Estimates, from a fitted model

For each compound: ML-estimated Debye temperature [K]; ML-estimated coefficient of linear thermal expansion [10⁻⁶/K]
MgTaNi2 (space group Fm-3m): 297 12.3
Ag2InZr: 226 14.8
AsErRh: 252 12.1
Al5Bi3S16Ti2: 257 10.2
CFe6Mo6: 464 8.4
CeP2Pt2 (space group I4/mmm, No. 139): 260 13.1
AlSc5Sn2: 357 12.6
Ir0.29Ru0.29Rh0.36S2: 380 7.8
Na3Ca2SbSe6: 222 23.8
Mo0.82Te0.18 (space group P63/mmc, No. 194): 297 7.3
LuNiPd: 259 12.3
Gd2Ge5Re3: 300 9.6
RuYb3: 139 18.0
SrMn1.94Ca0.06As2: 276 14.0
NbPdTaTi: 288 8.4
NbP3Pt: 387 8.0